compound; functional; remark; work per unit area to separate the interface into two free surfaces [J m-2]
P63/mmc Mg(0001) on Pbca PdS2(001); ML-r²SCAN+rVV10; this method failed a lab check; 1.04
Fe(110) deposited on B₆As(101̄1); ML-r²SCAN+rVV10; this method failed a lab check; 3.97
CuAl(001) deposited on Li₂O(111); ML-r²SCAN+rVV10; this method failed a lab check; 0.97
P63/mmc PtSb(10-10) on Fm-3m LaBi(100); ML-r²SCAN+rVV10; this method failed a lab check; 0.93
BP(100) deposited on cubic TaN(100); ML-r²SCAN+rVV10; this method failed a lab check; 2.86
F-43m CdS(100) on Pnma PbCl2(100); ML-r²SCAN+rVV10; this method failed a lab check; 0.65
Zr₂Si(001) deposited on tetragonal ZrO₂(001); ML-r²SCAN+rVV10; this method failed a lab check; 2.84
C2/c Y2SiO5(11-1) on Pnma MoO3(100); ML-r²SCAN+rVV10; this method failed a lab check; 0.46
P63/mmc C(0001) on Cmcm InPO4(011); ML-r²SCAN+rVV10; this method failed a lab check; 0.28
GaSe(0001) [P6₃/mmc] deposited on AgCoO₂(0001); ML-r²SCAN+rVV10; this method failed a lab check; 0.85
hexagonal BN(0001) deposited on Ta₃S₂(010), fit 2; ML-r²SCAN+rVV10; this method failed a lab check; 0.31
NiGe(001) deposited on TiO₂(100) [P4₂/mnm]; ML-r²SCAN+rVV10; this method failed a lab check; 0.79
I41/amd In2S3(001) on I4/mmm Ba2ZrO4(001); ML-r²SCAN+rVV10; this method failed a lab check; 1.01
SmRh(110) deposited on Mo₅Ge₃(101), fit 2; ML-r²SCAN+rVV10; this method failed a lab check; 3.12
ScSi(010) deposited on cubic C(110), fit 2; ML-r²SCAN+rVV10; this method failed a lab check; 3.34
Ti₂N(110) deposited on ZrN(100); ML-r²SCAN+rVV10; this method failed a lab check; 3.31
tetragonal MoO₂(100) deposited on Au₂O₃(010); ML-r²SCAN+rVV10; this method failed a lab check; 2.10
Ag₃Sn(001) deposited on TaSb₂(001); ML-r²SCAN+rVV10; this method failed a lab check; 2.07
FeP₂(010) deposited on CuGaS₂(110); ML-r²SCAN+rVV10; this method failed a lab check; 0.91
R-3m CuInO2(01-12) on P63mc MgTe(10-10); ML-r²SCAN+rVV10; this method failed a lab check; 0.83
InPS₄(100) deposited on MgPSe₃(0001); ML-r²SCAN+rVV10; this method failed a lab check; 0.17
Na(110) deposited on NiGe(101); ML-r²SCAN+rVV10; this method failed a lab check; 1.47
hexagonal Co(101̄0) deposited on orthorhombic SrZrO₃(010); ML-r²SCAN+rVV10; this method failed a lab check; 1.67
Ti₂AlC(0001) deposited on BaTe(100); ML-r²SCAN+rVV10; this method failed a lab check; 1.40